Within ML-HSE06, BaSbO(BO₃) (Pnma) is found to have a normal-incidence reflectance below the band gap of 0.090. In₇YP₈ (F-43m) was studied in ML-HSE06, where its normal-incidence reflectance below the band gap equals 0.243.